Machine-learning estimates, not calculations

ML-estimated HSE06 gives a complex of Li at a Hf site and Mg at a Hf site in polar orthorhombic HfO2 a binding energy (positive if they attract) (Li_Hf(0) + Mg_Hf(-1) → Li_Hf–Mg_Hf(-1)) of 1.5 eV. ML-predicted HSE06 predicts that F on C's site next to Si on C's site in cubic diamond (C) has a binding energy (positive if they attract) (F_C(0) + Si_C(0) → F_C–Si_C(0)) of 2.47 eV. ML-predicted HSE06 predicts that the first-neighbour pair formed by P on the O sublattice and S at a site normally held by O in wurtzite ZnO has a binding energy, neutral complex from neutral partners of 0.3 eV. ML-HSE06 gives the Ag_Si-Fe_i pair in c-Si a pair binding energy (Ag_Si(0) + Fe_i(0) → Ag_Si–Fe_i(0)) of 1.07 eV. surrogate HSE06 predicts that the nearest-neighbour configuration of one N atom in place of a host B atom and one Y atom in place of a host B atom in bulk hexagonal BN has a binding energy in the neutral charge state of 1.26 eV. estimated HSE06 predicts that the In monovacancy paired with one Sc atom in place of a host In atom at nearest-neighbour distance in bixbyite In2O3 has a neutral binding energy of 0.28 eV. surrogate HSE06 predicts that Cd substituting for C paired with S at a C site in 3C-SiC has a binding energy evaluated at mid-gap of 0.97 eV. ML-HSE06 predicts that Ba on Sc's site next to interstitial Fe in cubic Sc2O3 in Ia-3 has a defect-pair binding energy for Ba_Sc(0) + Fe_i(+3) → Ba_Sc–Fe_i(+3) of 0.43 eV.